Calculated results with some random noise added

When Au on Si's site next to Ga on Si's site in diamond cubic Si (Fd-3m) is calculated with approximate HSE06, the (−1/−2) defect level above the top of the valence band is 1 eV.
We ran approximate HSE06 on a W-for-In substitution neighboring a Mg-for-Zn substitution in IGZO (No. 10) (an ordered alloy) (remark: Mg_Zn–W_In(+3) may not be converged) and found that its (+3/+2) defect level above the top of the valence band is 2.04 eV.
We ran approximate HSE06 on a N vacancy neighboring a Mn-for-Ga substitution in gallium nitride and found that its binding energy Eb for Mn_{Ga}⁻¹ + V_{N}⁺¹ → (Mn_{Ga}-V_{N})⁰ (energy cost of separating the pair) is 1.26 eV.
We ran approximate HSE06 on a F-for-O substitution neighboring an Al-for-Sn substitution in rutile tin dioxide and found that its binding energy Eb for EF at the CBM (energy cost of separating the pair) is 1.02 eV.
When Al migration by the interstitial mechanism in SiGe (F-43m) (ordered zinc-blende, charge +1) is calculated with approximate r²SCAN (remark: At the highest saddle the closed shell isn't the lowest electronic state; If the spin changes on the way, to 2 unpaired electrons, the barrier in r2SCAN could be as low as 1.22 eV), the ΔEm for 3D migration is 1.33 eV.
When Ru migration by the interstitial mechanism in Al2O3 (C2/m) (θ-phase, charge +1, unpaired electrons: 1) is calculated with approximate HSE06, the barrier to migration in the [0 1 0] direction is 0.5 eV.
When Cr migration by the interstitial mechanism in HfO2 (Pca21) (polar orthorhombic, charge +3, unpaired electrons: 3) is calculated with approximate HSE06, the barrier to migration in the [0 0 1] direction is 3.62 eV.
We ran approximate HSE06 on a Si-for-Hf substitution neighboring a Si-for-Hf substitution in ordered Hf₀.₅Zr₀.₅O₂ (No. 7) (an ordered alloy) (remark: the host may rearrange around Si_Hf–Si_Hf(+2)) and found that its binding energy Eb for Si_{Hf}⁺¹ + Si_{Hf}⁺¹ → (Si_{Hf}-Si_{Hf})⁺² (energy cost of separating the pair) is 0.56 eV.